Estimated by a model fitted to DFT

{"formula": "Ti3AlC(100)/lanthanum monosulfide (100) stack", "xc": "estimated r2SCAN+rVV10", "ideal work of separation [J/m^2]": 2.1}
{"formula": "β-Co(110)/tungsten disilicide (001) stack", "xc": "estimated r2SCAN+rVV10", "ideal work of separation [J/m^2]": 4.1}